Surrogate-model predictions

[ML-HSE06] wurtzite GaN, Cl_N-Re_Ga complex (remark: shallow levels aren't counted): transition level above valence band (+2/+1) = 1.8 eV
[ML-HSE06] monoclinic HfO2 (P21/c), interstitial Fe as a nearest neighbour of the Ni_i defect (remark: shallow levels aren't counted): transition level above valence band (+1/0) = 3.55 eV
[ML-estimated HSE06] 3C-SiC (F-43m), complex of S in place of one C atom and Se in place of one C atom (remark: shallow levels aren't counted): (+3/+2) level measured from the valence band maximum = 1.82 eV
[surrogate HSE06] sapphire (Al2O3), Ni_Al substitution beside a K atom occupying an Al site (remark: shallow levels aren't counted): ε(+2/+1) referenced to the valence band edge = 0.34 eV
[estimated HSE06] α-quartz SiO2, Be on Si's site next to interstitial Cu (remark: shallow levels aren't counted): transition level above valence band (+1/0) = 2.24 eV
[estimated HSE06] bulk hexagonal BN, N occupying one B site immediately neighbouring P substituting for N (remark: shallow levels aren't counted): ε(0/-1) referenced to the valence band edge = 4.42 eV
[ML-HSE06] baddeleyite (ZrO2), complex of tantalum on the zirconium site and a sodium atom at an interstitial site (remark: shallow levels aren't counted): ε(+1/0) above the valence band maximum = 4.93 eV